# Surrogate-model predictions

crystal, space group, system, functional, remark, result
Mg1 O5 Ti2, Cmcm, H interstitial, ML-DD-RSH-CAM, further charges may be stable, transition level above valence band (+1/0) 4.63 eV
BaSi in contact with CdS(0001), -, -, ML-DFT-r2SCAN, -, interface energy -2.07 J/m²
Ba1 N10 Si7, Pc, Se replacing N, ML-DFT-HSE06, further charges may be stable, transition level above valence band (+1/0) 4.01 eV
Nb3Te on AlGaN2(000-1), -, -, ML-DFT-r2SCAN, -, interface energy 0.56 J/m²
Ca1 O4 Sc2(331), Fd3̄m, -, ML-DFT-r2SCAN, -, ionization energy 4.76 eV
Fe7 Ga7 Ni4 Ti1, P6̄m2, -, ML-DFT-r2SCAN, -, formation energy -0.20 eV per atom
Sr(0001) (P6₃/mmc)/CuI(110) (F4̄3m) junction, -, -, ML-r2SCAN+rVV10, this method failed a lab check, work of separation 1.28 J/m²
amorphous Sn64P20Ge9In7 oxide, -, -, ML-DFT-r2SCAN, a learned potential made the glass, static dielectric constant 11.7
Au5 P3 Sc1, Cmcm, -, ML-DFT-r2SCAN, -, estimated band gap 0.00 eV
Cr1 Pt3 Si4 Y2, P4̄m2, -, ML-DFT-r2SCAN, -, bulk modulus 151 GPa
BaTe₂(112) (I4/mcm)/HfO₂(001) (P4₂/nmc), -, -, ML-r2SCAN+rVV10 with HSE06 band edges, -, valence offset (film less substrate) 4.19 eV
"largely disordered HfNi/amorphous HfO₂ interface, with 4.5 interfacial O atoms per nm²", -, -, ML-DFT-r2SCAN, a learned potential made the glass, unrelaxed work of separation 4.17 J/m²
Al2 La1 Mg2, I4/mmm, -, ML-DFT-r2SCAN, -, plasma frequency 3.76 eV
a-SiO₂-P₂O₅-B₂O₃-ZrO₂ (molar ratio 49.7:23.5:10.7:16.1), -, -, ML-r2SCAN+rVV10, a learned potential made the glass, Young's modulus 57 GPa
Bi1 S3 Y1, C2/m, H interstitial, ML-DFT-HSE06, further charges may be stable, transition level above valence band (0/-1) 1.81 eV
P63/mmc Ru(10-11) on Fm-3m K2Te(111), -, -, ML-r2SCAN+rVV10, this method failed a lab check, work of separation 0.91 J/m²